A fitted model's guesses (not simulated directly):

Calculations on a substitutional F impurity at the O site in monoclinic Ba2BiSbO6 (at the chemical potential limit most favorable to the defect) with ML-r2SCAN with HSE06 band edges (remark: further charges may be stable) yield a formation energy with Fermi level in mid gap of 0.73 eV.
Calculations on LuGaO3 (P63cm) with ML-r²SCAN (remark: without LO-TO splitting) yield a highest zone-center phonon frequency of 717 cm-1.
With ML-r2SCAN+rVV10, we obtain for Al2O3-HfO2-SiO2 glass (molar ratio 32.5:46.4:21.2) (remark: a learned potential made the glass) a formation energy of -3.35 eV/atom.
With ML-DD-RSH-CAM, we obtain for a substitutional C impurity at the Sb site in ordered AlSb0.25As0.75 (P-43m) (remark: further charges may be stable) a transition level above valence band (0/-1) of 0.07 eV.
With ML-r²SCAN, we obtain for the (001) surface of LuInO3 (Pnma) a surface energy of 1.40 J/m2.
Calculations on the (101) facet of Ag3ScIn2Te6 (I-42d) with ML-r2SCAN+rVV10 yield a surface energy of 0.39 J/m2.
With ML-r²SCAN, we obtain for the (110) facet of NiIrInGa (F-43m) an adsorption energy of H by r2SCAN of -0.47 eV.
Calculations on a film of diplatinum silicide (112) [I4/mmm] on SrMg2Sb2 (0001) [P-3m1] with ML-r2SCAN+rVV10 with HSE06 band edges (remark: this method failed a lab check) yield an electron barrier of 0.64 eV.
With ML-r2SCANh, we obtain for a neutral S vacancy in InNbS2 (P63/mmc) (S-rich) a formation energy of 3.56 eV.
Calculations on amorphous Si46Al46Zr8 oxide with ML-r2SCAN with HSE06's shift (remark: a learned potential made the glass; this method failed a lab check) yield a predicted Tauc gap of 5.78 eV.
With ML-r²SCAN, we obtain for the (221) facet of YZn (Pm-3m) an adsorption energy of H by r2SCAN of -0.90 eV.
Calculations on ordered Sr0.5Ca0.5Sn (Pmma) with ML-r²SCAN yield a shear modulus of 23.5 GPa.
Calculations on CaTiSe3 (R3m) with ML-rev-vdW-DF2 yield a formation energy of -1.41 eV/atom.
Calculations on a film of chromium monoboride (021) [Cmcm] on strontium metavanadate (001) [Pnma] with ML-r2SCAN+rVV10 with HSE06 band edges (remark: this method failed a lab check) yield an electron barrier of 0.64 eV.
With ML-r2SCAN+rVV10, we obtain for CaAg2S2 (P-3m1) a shear modulus of 25.8 GPa.
With ML-HSE06 + spin-orbit coupling, we obtain for the junction between In0.0625Al0.25Ga0.6875N and AlGaN (18.75% Al) grown on AlN(0001) (remark: this method failed a lab check) an electron barrier from the first layer into the second of 0.16 eV.
With ML-TASK, we obtain for ZrGa2HN3 (R32) a predicted band gap of 2.57 eV.
With ML-r²SCAN, we obtain for CoGa4C2 (P21) a formation energy of 0.03 eV/atom.
With ML-r2SCAN+rVV10, we obtain for Si0.37Mg0.26Y0.23Al0.14O1.17N0.26 glass (remark: a learned potential made the glass) a Young's modulus of 119 GPa.
Calculations on the (110) facet of SrZrF6 (strontium hexafluorozirconate) (Cmme) (from the bulk band edges) with ML-HSE06 yield an ionization energy of 10.37 eV.
Calculations on the (001) facet of Ga3Sn21Ge8Pd32 (C222) with ML-r²SCAN yield a work function of 4.59 eV.
Calculations on a Ba-on-Mg antisite in BaMg2Ge2O7 (Cmcm) with ML-DD-RSH-CAM (remark: further charges may be stable) yield a transition level above valence band (+1/0) of 2.32 eV.
With ML-HSE06 + spin-orbit coupling, we obtain for the junction between InGaSb (25% In) and aluminum antimonide grown on In0.875Al0.125As(001) (remark: this method failed a lab check) a hole barrier from the first layer into the second of 0.54 eV.
Calculations on the (11-3) facet of NdRu3Sb2 (C2/m) with ML-r²SCAN yield a surface energy of 1.31 J/m2.